ML estimates for known or invented materials (not calculations).

compound  space group  system  functional  remark  result
Sb  R3̄m  dilute-limit Ca incorporation  ML-r2SCAN+rVV10  -  solution energy referenced to the solute's elemental chemical potential -1.1 eV
Mo₂N contact on Si(001)  -  -  ML-r2SCAN with HSE06 band edges  this method failed a lab check  Schottky barrier height for electrons 0.6 eV
trigonal Se(101̄0) with a cubic ZnSe(110) overlayer, fit 2  -  -  ML-r2SCAN+rVV10 with HSE06 band edges  -  valence band offset ΔEv (positive if lower in the substrate) -0.4 eV
NaCdI3  Cmc21  -  ML-r2SCAN+rVV10  -  low-frequency dielectric constant 7
ZnIn₂Ga₂O₇  P6₃mc  -  ML-r2SCAN meta-GGA  -  r2SCAN-calculated ε_inf 4.1
SrCa₃Pd₄  P4/mmm  -  ML-r2SCAN meta-GGA  -  bulk modulus 55 GPa
CaAsTe₃  P2₁/c  -  ML-r2SCAN meta-GGA  -  shear modulus G 11 GPa
C54 RuAl₂(111) with a TiO₂(101) (I4₁/amd) overlayer  -  -  ML-r2SCAN+rVV10 with HSE06 band edges  -  valence band offset ΔEv (positive if lower in the substrate) -3.8 eV
Ca₄MgCdF₁₂  P2₁/c  interstitial H atom (Hᵢ)  an ML model of the study of a defect (r2SCAN+rVV10, against HSE06's band edges, with one trapped carrier's self-interaction removed)  further charges may be stable  defect formation energy at mid-gap under the most favorable growth conditions 0.8 eV
Sr₃Rh₄Sc₄  I4̄3m  neutral Rh-site vacancy (V_Rh), under rhodium-rich conditions  ML-r2SCAN meta-GGA  -  E_f 1.9 eV
AuCu contact on InP(110)  -  -  ML-r2SCAN with HSE06 band edges  this method failed a lab check  Schottky barrier height for electrons 0.5 eV
SrLaGe  Pnma  -  ML-r2SCAN meta-GGA  -  plasma frequency ωp 1.1 eV
Sc₃CuIn₂  P4/mmm  -  ML-r2SCAN meta-GGA  -  E_f -0.4 eV atom⁻¹
melt-quenched amorphous SiTaOxNy (Si:Ta = 84:16, O:N = 88:12)  -  -  ML-r2SCAN meta-GGA  a learned potential made the glass  ΔE_form -2.6 eV atom⁻¹
Ti₂As₃Se  P4mm  -  ML-r2SCAN meta-GGA  -  E_f -0.8 eV atom⁻¹
Li₂Lu₆Sc₂Te₁₃  C2/m  -  ML-r2SCAN and r2SCAN+rVV10  -  low-frequency dielectric constant 19
melt-quenched amorphous Ge₀.₀₇Si₀.₂₂Se₀.₄₉S₀.₂₂  -  -  ML-r2SCAN+D3  a learned potential made the glass  ΔE_form -0.4 eV atom⁻¹
Ba3CaS4  Cmmm  -  ML-r2SCAN meta-GGA  -  r2SCAN-calculated ε_inf 4.5
CoNi2O4  I41/a  -  ML-HSE06 hybrid DFT  -  electronic part of the relative permittivity (εel) 7.0
Zr₂YRh₂  P4/mbm  (110) surface plane  ML-r2SCAN meta-GGA  -  WF 3.3 eV
Sc₂AlGe₃  Pnma  (211) surface plane  ML-r2SCAN meta-GGA  -  WF 4.1 eV
Ge₂B₂O₇  P1̄  (112) surface plane  ML-r2SCAN meta-GGA  -  surface energy 0.7 J/m^2
rhombohedral Ti₂O₃(0001)/cubic Mg₂Sn(111)  -  -  ML-r2SCAN+rVV10  this method failed a lab check  separation work 1.5 J/m^2
melt-quenched amorphous Si₀.₁₂As₀.₁₉Te₀.₂₇S₀.₄₂  -  -  an ML model of a learned potential  -  mass per unit volume 3.5 g/cm^3
In0.9375Ga0.0625As/In0.75Al0.25As0.6875P0.3125 on InP(001)  -  -  ML-HSE06 + spin-orbit coupling  this method failed a lab check  valence band offset ΔEv (positive if lower in the second layer) 0.4 eV
melt-quenched amorphous As₀.₃₁S₀.₆₉  -  -  ML-r2SCAN with HSE06's shift  a learned potential made the glass; this method failed a lab check  estimated E_Tauc 2.2 eV
Pb₂Gd₂₂O₃₅  P2/m  temperature: 300 K  ML-r2SCAN meta-GGA  -  κL (isotopically pure) 2.3 W m-1 K-1
Li₂CuVO₄  Amm2  -  ML-r2SCAN+U  without LO-TO splitting  highest-frequency Γ mode without LO–TO splitting 846 cm^-1
β-(InₓGa₁₋ₓ)₂O₃ (x = 0.125)–β-(AlₓGa₁₋ₓ)₂O₃ (x = 0.75) heterointerface on β-Al₀.₇₅Ga₁.₂₅O₃(001)  -  -  an ML model of a dielectric-dependent hybrid + spin-orbit coupling  this method failed a lab check  conduction band offset ΔEc (positive if lower in the first layer) 1.6 eV
MgHgTeS  I4mm  -  ML-r2SCAN and r2SCAN+rVV10  -  electronic part of the relative permittivity (εel) 7.1
La2W2O9  P-1  Nb on W's site  ML-DD-RSH-CAM  further charges may be stable  ε(+/0) − Ev 1.5 eV
K solute in Au at 600 K  -  -  ML-r2SCAN meta-GGA  -  ΔG_seg at grain boundaries -1.0 eV